| Formula | Space group | Case | Functional | Median mean free path of heat-carrying phonons [nm] |
|---|---|---|---|---|
| Mn2TeO6 | C2/m, no. 12 | at 300 K | ML-r²SCAN+rVV10 | 53 |